Surrogate-model predictions

[surrogate r²SCAN+rVV10] P63/mmc Tc(10-10) on I4/mmm MoSi2(101): work of separation = 4.95 J/m²
[surrogate r²SCAN+rVV10] hexagonal AlB₂ (0001) on a tetragonal Tb₂O₂Te (103) substrate (remark: this method failed a lab check: work of separation): work of separation = 1.2 J/m²
[surrogate r²SCAN+rVV10] trigonal Co₂AlSi₂ (112̄0) on a trigonal BiPO₄ (101̄0) substrate (remark: this method failed a lab check: work of separation): work of separation = 1.13 J/m²
[surrogate r²SCAN+rVV10] hexagonal Ti₂AlC (0001) on a cubic YMg (111) substrate: work of separation = 2.81 J/m²
[surrogate r²SCAN+rVV10] P4/mmm MnPd(001) on Pnnm CuSe2(101): work of separation = 3.07 J/m²
[surrogate r²SCAN+rVV10] I4/mmm HfH2(101) on Cm AlGa3N4(010) [wurtzite (11-20)] (remark: this method failed a lab check: work of separation): work of separation = 1.99 J/m²
[surrogate r²SCAN+rVV10] trigonal MgBr₂ (0001) on an orthorhombic MgGeN₂ (100) substrate: work of separation = 0.35 J/m²
[surrogate r²SCAN+rVV10] P-6m2 WC(11-20) on Immm Rb2PtS2(011) (remark: this method failed a lab check: work of separation): work of separation = 0.99 J/m²
[surrogate r²SCAN+rVV10] tetragonal PdHg (101) on a monoclinic PbTi₃O₇ (001) substrate (remark: this method failed a lab check: work of separation): work of separation = 0.68 J/m²
[surrogate r²SCAN+rVV10] Li (110) coating on fluorite-type CoSi₂ (111) (remark: this method has passed no lab check, and failed one on pairs that react): work of separation = 2.48 J/m²
[surrogate r²SCAN+rVV10] monoclinic Ni₃Sn₄ (001) on a tetragonal V₈N (100) substrate: work of separation = 3.89 J/m²
[surrogate r²SCAN+rVV10] tetragonal Ir₃Si (110) on a hexagonal Cr₂AlC (0001) substrate: work of separation = 6.09 J/m²